Machine-learning estimates for materials that may not exist (not simulated directly)

1. C$_{10}$H$_{12}$BO$_4$As (P-1): ML-r2SCAN+rVV10 electron density-of-states effective mass 5.2 mₑ